Estimated by a model fitted to DFT

formula  theory  remark  ideal work of separation [J/m^2]
P-62m Pt2Ge(10-11) on I41/amd Sn(100)  surrogate r2SCAN+rVV10  -  2.36
Pn-3m Ag2O(100) on P-3m1 Er2O2Se(0001)  surrogate r2SCAN+rVV10  -  1.05
P6̄m2 WC (101̄0) on a P3̄m1 TiSe₂ (0001) substrate  surrogate r2SCAN+rVV10  -  0.41
P2₁/m MoTe₂ (001) on a Fm3̄m Ni (100) substrate  surrogate r2SCAN+rVV10  -  1.7
Fm3̄m TmN (100) on a Fm3̄m KF (100) substrate  surrogate r2SCAN+rVV10  -  0.33
I4₁/amd GdVO₄ (100) on a Pmc2₁ ScAlN₂ (010) [wurtzite (10-10)] substrate  surrogate r2SCAN+rVV10  -  1.63
I4/m Nb5Se4(100) on Cmc21 ZrGeTe4(010)  surrogate r2SCAN+rVV10  this method failed a lab check: work of separation  0.19
P2₁3 FeSi (100) on a F4̄3m LuNiSb (100) substrate  surrogate r2SCAN+rVV10  -  3.46
P2₁3 RhSi (100) on a P6₃/mmc TiSe (101̄0) substrate  surrogate r2SCAN+rVV10  -  1.4
I4/mmm In(101) on I41/amd BaCu2O2(001)  surrogate r2SCAN+rVV10  this method failed a lab check: work of separation  1.15
R3̄m LiPb (112̄0) on a Pnnm PtGe₂ (110) substrate  surrogate r2SCAN+rVV10  -  1.1
Fm3̄m LiI (100) on a Fdd2 Au₂O₃ (010) substrate  surrogate r2SCAN+rVV10  -  1.52
P4₁32 Nb₃Al₂C (100) on a Pca2₁ HfO₂ (100) substrate  surrogate r2SCAN+rVV10  this method failed a lab check: work of separation  2.14
I4/m Zr5Te4(100) on Fm-3m PtIn2(110)  surrogate r2SCAN+rVV10  -  0.92
Cmcm BaPdS2(010) on P212121 BaGeO3(001)  surrogate r2SCAN+rVV10  -  0.79
Fd3̄m LaMg₂ (110) on a Pnma SrGd₂O₄ (001) substrate  surrogate r2SCAN+rVV10  this method failed a lab check: work of separation  1.6
Fm3̄m Th (111) on a P3̄m1 ZrS₂ (0001) substrate  surrogate r2SCAN+rVV10  this method failed a lab check: work of separation  2.46
Fm3̄m PbSe (110) on a Cmce LaOS (201) substrate  surrogate r2SCAN+rVV10  -  0.71
Pm3̄m BaNbO₃ (100) on a Pnma SrZrO₃ (010) substrate  surrogate r2SCAN+rVV10  this method failed a lab check: work of separation  2.86
C2/m TaSb₂ (001) on a Pm3̄m BaSnO₃ (110) substrate  surrogate r2SCAN+rVV10  this method failed a lab check: work of separation  3.03
P4/mbm Ta₃B₂ (110) on a Fm3̄m Ag (111) substrate  surrogate r2SCAN+rVV10  -  2.9
I4/mcm Cr₅B₃ (001) on an Im3̄m Li (100) substrate  surrogate r2SCAN+rVV10  -  2.54
P4/nmm LaCuOSe (102) on a Pm3̄m BaSnO₃ (100) substrate  surrogate r2SCAN+rVV10  -  1.6
Pnma Co₂Si (001) on a P6₃/mmc Zr₃Al₃C₅ (0001) substrate  surrogate r2SCAN+rVV10  -  3.07